ML estimates for possibly hypothetical materials (not first-principles results):

Q: What does ML-r²SCAN give for Ca2CrRe2O12 [No. 15] (temperature: 300)?
A: The isotopically pure average lattice thermal conductivity at 300 K (r2SCAN, BTE) is 1.07 W m-1 K-1.

Q: What does ML-HSE06 give for amorphous Ta53Si47 oxynitride with 12% N (remark: a learned potential made the glass)?
A: The estimated gap with tail states is 3.91 eV.

Task: estimate the ML-r2SCAN with hybrid band edges result for amorphous B0.9Be0.1O1.45 on 4H-SiC (remark: a learned potential made the glass; this method failed a lab check).
Answer: conduction band offset (insulator minus the semiconductor) 3.53 eV

Q: What does ML-r2SCAN+rVV10 with HSE06 band edges give for a cubic SrTiO3(110)/rhombohedral NaTmS2(10-14) stack, coincidence cell 2 (remark: 4f levels left out)?
A: The ΔEv (film relative to the substrate) is -2.03 eV.

Q: What does ML-r²SCAN give for MoCr2Pd9 [No. 123]?
A: The shear modulus is 73 GPa.

Task: estimate the ML-r²SCAN result for the (210) facet of Fe3CoAl4 [No. 123].
Answer: surface energy 2.26 J/m2

Q: What does ML-r2SCAN+rVV10 with HSE06 band edges give for a rhombohedral AgScO2(0001)/cubic BaSnO3(110) stack?
A: The ΔEv (film relative to the substrate) is 1.69 eV.

Q: What does ML-r2SCAN+rVV10 give for the (110) facet of K2CdPb [No. 63]?
A: The surface energy is 0.32 J/m2.